Estimates, from a fitted model

Columns: ML-estimated dielectric constant; ML-estimated bandgap [eV]; ML-estimated heat of formation [eV/at.]; ML-estimated bulk modulus [GPa]
LiAlGa2O5 = 9 5.46 -2.63 130
Hf0.25Zr0.25Sn0.235Ir0.015W0.25O2 = 30 2.62 -2.85 150
Sr2NiPb2O7 = 17 1.71 -1.82 120
Ca4TbBi3O10 = 20 3.32 -2.50 68
MgTiTa2O8 = 28 3.70 -3.16 180
Fe1.85Cr0.15O3 = 22 2.10 -1.76 200
Ta0.3Nb0.7V0.006Cu0.007BiO4.022 = 67 3.00 -2.24 90
CaHf(SiO3)3 = 8 7.25 -3.38 140
Ba3EuTa2S9 = 31 1.39 -1.89 58
TaClO2 = 30 3.74 -2.67 61
EuAsO3 = 13 2.28 -2.52 100
Ba1.4Sr0.6TbTaHo0.018O6.04 = 32 4.39 -3.48 140
K8Hg7S4O23 = 10 3.43 -1.46 45
RbBaF3 = 8 9.91 -3.64 38
K1.8Ag0.2HgH2Cl4O = 7.1 3.26 -1.31 19
P4mm PbZr0.31Ti0.69O3 = 240 3.71 -2.57 79
CeIrZnO4 = 15 1.69 -2.20 160
Rb9La2Br15 = 6.1 5.52 -2.12 13
Zn2Ge3Sr4SO15 = 9 5.00 -2.48 80
DyOSbZn = 25 1.07 -1.83 78
SnAs2Se6 = 23 1.36 -0.20 23
KMgGdO3 = 14 5.85 -3.03 100
Rb9Yb2Fe4O10 = 11 2.04 -1.88 41
CrNd2O6 = 15 2.35 -2.97 110
Sr3BiNb3O12 = 51 3.45 -2.91 120
TbMn2O4 = 16 1.46 -2.74 140
H3MoP0.85As0.15O7 = 7.1 3.67 -1.69 26
Ca0.26Sr0.74MnO3 = 40 1.76 -2.56 150
Ba2TbNbCe0.0146Ge0.0034O6.04 = 41 3.72 -3.41 140
P312 SrIrTeO6 = 10 1.13 -1.66 100
Ca2ZnSn2O7 = 16 4.17 -2.44 150
CdCl2O6 = 6.3 6.60 -0.38 21